TiSnMoO7 (#14), oxygen interstitial, under the most favorable growth conditions for the defect
functional: ML-r²SCAN with HSE06 band edges
remark: further charges may be stable
formation energy ΔEf with the Fermi level at the center of the bandgap: 2.8 eV

melt-quenched amorphous S52Ge34Si14
functional: an ML model of a learned potential
mass density ρm: 2.8 g cm⁻³

amorphous SiO2/HfO2 with an oxide layer of 50% Hg and 50% Mo
functional: ML-r2SCAN
remark: a learned potential made the glass; this method failed a lab check; the HfO2 is largely crystalline
Vth shift: -0.66 V

Co5IrPt4Ga6 (#123)
functional: ML-r²SCAN+rVV10
E_f: -0.3 eV atom⁻¹